Surrogate-model predictions

PtSn(10-11) (P6_3/mmc) grown on Hf(10-10) (P6_3/mmc) by ML-predicted r2SCAN+rVV10 => work of interfacial separation 4.01 J m⁻²
OsP2(101) (Pnnm) grown on Ga2O3(100) (C2/m) by ML-predicted r2SCAN+rVV10 => work of interfacial separation 0.72 J m⁻²
Ar(111) (Fm-3m) grown on SiO2(100) (I-42d) by ML-predicted r2SCAN+rVV10 => work of interfacial separation 0.18 J m⁻²
Cmcm HfGe2(010) on Pnma Ca2Si(001) by ML-predicted r2SCAN+rVV10 (remark: this method failed a lab check: work of separation) => work of interfacial separation 1.64 J m⁻²